Learned estimates of DFT results for possibly hypothetical materials (not first-principles results)

BCaLaO₄ in I4mm, tetragonal was studied in ML-HSEsol, where its atomic volume equals 11.6 A^3/atom.